Estimates, from a fitted model

Note that the room-temperature ML-estimated bandgap of Zr0.99Hf0.01SSe is 1.60 eV.